Machine-learning estimates, not calculations

ML-HSE06 gives a N_{O}-Zn_{Zr} pair in baddeleyite (zirconium dioxide) a binding energy (positive if they attract) (N_O(+4) + Zn_Zr(-2) → N_O–Zn_Zr(+2)) of 3.29 eV.
ML-estimated HSE06 gives an Ag_{Ga}-V_{Ga} pair in β-gallium(III) oxide a binding energy (positive if they attract) (Ag_Ga(-1) + v_Ga(+1) → Ag_Ga–v_Ga(0)) of 1.38 eV.
surrogate HSE06 gives a Co_{C}-V_{Si} pair in 4H-silicon carbide a binding energy (positive if they attract) (Fermi level at the conduction band's bottom) of 3.14 eV.
ML-predicted HSE06 gives a C_{Al}-Lu_{La} pair in rhombohedral LAO (remark: shallow levels aren't counted) a transition level above valence band (+2/+1) of 0.5 eV.
ML-estimated HSE06 gives a Nb_{Ca}-V_{F} pair in calcium fluoride [No. 225] a binding energy (positive if they attract) (Fermi level at mid-gap) of -0.24 eV.
surrogate r²SCAN predicts that interstitial gold (Au_{i}) diffusion in disilicon dinitride oxide [No. 36] (orthorhombic, neutral charge state) has a migration barrier of 0.56 eV.
ML-estimated HSE06 predicts that a P_{Si}-Cr_{i} pair in zinc-blende SiGe (alloy with ordered site occupancy) has a binding energy (positive if they attract) (P_Si(+1) + Cr_i(+1) → P_Si–Cr_i(+2)) of -0.23 eV.
ML-predicted HSE06 predicts that a Fe_{Si}-Se_{O} pair in α-quartz silica has a binding energy (positive if they attract) (Fe_Si(0) + Se_O(+1) → Fe_Si–Se_O(+1)) of 2.55 eV.